F dissolved in Ir at 550 K
functional: ML-r2SCAN
ΔG_seg at grain boundaries: -1.6 eV

As dissolved in Ni at 800 K
functional: ML-r2SCAN
ΔG_seg at grain boundaries: -0.6 eV

Sn dissolved in Au at 800 K
functional: ML-r2SCAN
ΔG_seg at grain boundaries: -0.3 eV

Ru dissolved in Pd at 500 K
functional: ML-r2SCAN
ΔG_seg at grain boundaries: -0.2 eV

Ir dissolved in Ni at 550 K
functional: ML-r2SCAN
ΔG_seg at grain boundaries: -0.2 eV

Os dissolved in Pt at 600 K
functional: ML-r2SCAN
ΔG_seg at grain boundaries: 0.0 eV

Cl dissolved in Al at 450 K
functional: ML-r2SCAN
ΔG_seg at grain boundaries: -1.4 eV

Hg in Al at 400 K
functional: ML-r2SCAN
ΔG_seg at grain boundaries: -0.5 eV